These notes report only estimates from a machine-learned model of what the named methods would give, not calculations or measurements. Some random noise has been added.

Estimated defect-pair binding energy (all species neutral, positive for attraction) for the Si_S substitutional defect adjacent to F at a site normally held by S in 1L-WS2 (ML-HSE06): 1.6 eV.
The ML-r2SCAN number for the interfacial work of separation (both surfaces relaxed, impurity retained by the one that binds it more strongly) of Au(111) bonded to corundum-structured Ga2O3(11-20) with an amount of F equivalent to 1/3 ML in between (remark: not checked against measurements) is 1.1 J/m2.
For a palladium–niobium defect pair (Pd(i)–Nb(Ga)) in GaP, the ML-HSE06 binding energy of the complex for neutral defects (positive if bound) is 1.01 eV.
The Eb (neutral pair from neutral constituents, energy released on pairing) that ML-HSE06 assigns to Br on N's site next to interstitial B in h-BN (P63/mmc) is 5.6 eV.
What does ML-HSE06 give for the binding energy (positive if they attract) (between neutral defects) of Bi on Si's site next to interstitial H in diamond cubic Si (Fd-3m)? 0.3 eV.
Using ML-r2SCAN, we find that the dopant segregation energy (positive if the dopant prefers the semiconductor interior to every interface site) for the O_i defect at an interface site in the CaGe/Si(001) stack (remark: an idealized interface) is -2.27 eV.
Evaluating the relaxed work of separation for BaO(001) covered first with 3.8e14 B atoms per square centimetre and then with Au(111) (remark: this method failed a lab check: a work of adhesion's change between two substrates) with ML-r²SCAN+rVV10 gives 2.2 J/m2.
Entry for an interface between LaGa2 and Si(001) containing the Al_Si substitutional defect (remark: an idealized interface): ML-r2SCAN dopant segregation energy = -1.2 eV.
The entry for the LaSi2/SiGe(001) interface with the B_Si substitutional defect (remark: an idealized interface) records the ML-r2SCAN segregation energy (negative when the best interface site is more stable than a site inside the semiconductor) as about -0.7 eV.
ML-r2SCAN | Ir(001) bonded to ZrO2-terminated BaZrO3(001) with O impurities at 7.1e14 cm⁻² in between (remark: not checked against measurements) | relaxed work of adhesion | 0.6 J/m2
As for a Fe–Ag defect pair (Feᵢ–Ag_Ga) in GaN, the pair binding energy for neutral defects (energy released on pairing) with ML-HSE06 comes out at about 4.0 eV.
For Nb(110) in contact with Ti2N(111) across an interface containing 4.7 Cl atoms per square nanometre (remark: not checked against measurements), the interfacial work of separation (both surfaces relaxed, impurity retained by the one that binds it more strongly) expected from ML-r2SCAN is about 0.42 J/m2.
According to ML-HSE06, the binding energy for neutral defects (isolated defects minus complex) for oxygen-site carbon paired with the vanadium interstitial in ferroelectric orthorhombic hafnium oxide equals about 5.42 eV.
When the Hf4CuSi4 (relaxed from COD 7213544)/Si(110) heterointerface hosting substitutional B on the Si site (remark: an idealized interface) is treated with ML-r2SCAN, the dopant segregation energy (best interface site relative to the semiconductor interior, negative if the interface is preferred) is -1.2 eV.
The ML-HSE06 prediction for the binding energy (positive if they attract) (between neutral defects) of a Sc–Cu defect pair (Sc$_\text{i}$–Cu$_\text{i}$) in 4H-silicon carbide is 1.0 eV.
